Machine-learning estimates, not calculations

With ML-predicted HSE06, we obtain for the complex formed by substitutional Sn on the Ge site and substitutional C on the O site ($\mathrm{Sn_{Ge}}$–$\mathrm{C_{O}}$) in α-quartz GeO$_{2}$ a binding energy (positive if they attract) (between neutral defects) of 0.16 eV.
With ML-estimated HSE06, we obtain for the complex formed by an O-site vacancy and substitutional Zr on the La site ($\mathrm{V_{O}}$–$\mathrm{Zr_{La}}$) in rhombohedral LaAlO$_{3}$ a binding energy (positive if they attract) (Zr_La(+1) + v_O(+2) → Zr_La–v_O(+3)) of 0.18 eV.
With estimated HSE06, we obtain for Mo on In's site next to Se on P's site in zinc-blende InP (space group F-43m) a binding energy (positive if they attract) (Mo_In(-1) + Se_P(+1) → Mo_In–Se_P(0)) of 0.69 eV.
With ML-predicted HSE06, we obtain for C on Ga's site next to Ti on Ga's site in beta-Ga2O3 (space group C2/m) a binding energy (positive if they attract) (C_Ga(+2) + Ti_Ga(+1) → C_Ga–Ti_Ga(+3)) of -0.26 eV.
With estimated HSE06, we obtain for the complex formed by substitutional Se on the O site and substitutional As on the Zr site ($\mathrm{Se_{O}}$–$\mathrm{As_{Zr}}$) in m-ZrO$_{2}$ a binding energy (positive if they attract) (between neutral defects) of 1.03 eV.
Calculations on the complex formed by the O self-interstitial and substitutional Br on the O site ($\mathrm{O_{i}}$–$\mathrm{Br_{O}}$) in monoclinic HfO$_{2}$ with surrogate HSE06 yield a binding energy (positive if they attract) (between neutral defects) of 3.28 eV.
Calculations on the complex formed by a substitutional Bi dopant and a substitutional As dopant ($\mathrm{Bi_{C}}$–$\mathrm{As_{C}}$) in cubic diamond (C) with estimated HSE06 yield a binding energy (positive if they attract) (between neutral defects) of 1.77 eV.
Calculations on the complex formed by the Be interstitial and the Be interstitial ($\mathrm{Be_{i}}$–$\mathrm{Be_{i}}$) in zinc-blende SiGe (an ordered alloy) with ML-predicted HSE06 yield a binding energy (positive if they attract) (Fermi level at the valence band's top) of 0.19 eV.